Calculated results with some random noise added

compound; symmetry; system; theory; reaction energy gain for Lu_Hf(-1) + Ta_Hf(-1) → Lu_Hf–Ta_Hf(-2) [eV]
monoclinic HfO2; P21/c; Lu_Hf-Ta_Hf complex; approximate HSE06; -0.1